# Surrogate-model predictions

ML-r²SCAN run on Na4Al3Si3O12F (#218) finished: mh = 18.5 m₀
ML-r²SCAN+rVV10 run on H3PO3 (#33) finished: mh = 7.4 m₀
ML-r²SCAN run on Nb3VGa4O16 (P2/c) finished: mh = 2.93 m₀
ML-r²SCAN+rVV10 run on Cs2KNb2Cl15 (#2) finished: mh = 9.0 m₀
ML-r²SCAN run on Sr3Al2N4 (Pnna) finished: mh = 2.75 m₀
ML-r²SCAN+rVV10 run on Cs4Zr6AlCl17 (#113) finished: mh = 6.0 m₀
ML-r²SCAN run on LaGdFe2O6 (#6) finished: mh = 1.52 m₀
ML-r²SCAN run on Na5AlCd2Ag2F16 (#14) finished: mh = 14.7 m₀
ML-r²SCAN+rVV10 run on TiAgBrO2 (P63/mmc) finished: mh = 1.14 m₀
ML-r²SCAN+rVV10 run on C4H5ClN4O2 (#2) finished: mh = 7.1 m₀
ML-r²SCAN+rVV10 run on Cs2Rb2CdSb2 (#176) finished: mh = 1.98 m₀
ML-r²SCAN+U run on Ba2MnSi2O7 (#136) finished: mh = 22.2 m₀
ML-r²SCAN run on Li5PSe4I2 (#38) finished: mh = 1.20 m₀
ML-r²SCAN+rVV10 run on RaLuAl3ZnO8 (#38) finished: mh = 3.7 m₀
ML-r²SCAN run on AlFe3B6S13 (#149) finished: mh = 7.9 m₀
ML-r²SCAN run on BaHI3O9 (#4) finished: mh = 6.4 m₀